ML-r²SCAN+rVV10 with HSE06 band edges gives Ag vacancy in C4H8AgN3S (space group P21/m) (remark: further charges may be stable) an acceptor level (0/1−) above Ev of 1.58 eV. ML-HSE06 predicts that N incorporated on the O sublattice (N_{O}) in ErPO4 (space group I41/amd, No. 141) (remark: further charges may be stable; 4f levels left out) has an acceptor level (0/1−) above Ev of 2.86 eV. ML-HSE06 gives Li incorporated on the Mg sublattice (Li_{Mg}) in Ag2MgGeS4 (space group I-4, No. 82) (remark: further charges may be stable) an acceptor level (0/1−) above Ev of 0.22 eV. ML-DD-RSH-CAM predicts that Al incorporated on the S sublattice (Al_{S}) in SiGe4S10 (space group P3221, No. 154) (remark: further charges may be stable) has an acceptor level (0/1−) above Ev of 2.55 eV. ML-HSE06 predicts that a missing Te atom (v_{Te}) in Rb2Al2TeS3 (space group C2, No. 5) (remark: further charges may be stable) has an acceptor level (0/1−) above Ev of 3.32 eV. ML-r²SCAN+rVV10 with HSE06 band edges gives a missing Ag atom (v_{Ag}) in Ag2CdGeTe3S (space group Cm, No. 8) (remark: further charges may be stable) an acceptor level (0/1−) above Ev of 0.04 eV. ML-HSE06 predicts that N incorporated on the O sublattice (N_{O}) in ZnCO3 (space group R-3c, No. 167) (remark: further charges may be stable) has an acceptor level (0/1−) above Ev of 2.41 eV. ML-r²SCAN+rVV10 with HSE06 band edges predicts that N on Se's site in BaMgSe2 (space group Pnma) (remark: further charges may be stable) has an acceptor level (0/1−) above Ev of 0.84 eV. ML-DD-RSH-CAM predicts that a missing Zn atom (v_{Zn}) in Cd2ZnTeS2 (space group Cmc21, No. 36) (remark: further charges may be stable) has an acceptor level (0/1−) above Ev of 1.07 eV. ML-r2SCAN gives Al on Hf's site in HfO2 (space group Pca21) (remark: further charges may be stable) an acceptor level (0/1−) above Ev of 1.02 eV. ML-r²SCAN with HSE06 band edges predicts that a missing Rh atom (v_{Rh}) in LiPtRhO4 (space group P2/m, No. 10) (remark: further charges may be stable) has an acceptor level (0/1−) above Ev of 1.16 eV. ML-r²SCAN with HSE06 band edges predicts that Ti incorporated on the O sublattice (Ti_{O}) in Hf2TeO6 (space group P21/c, No. 14) (remark: further charges may be stable) has an acceptor level (0/1−) above Ev of 3.03 eV.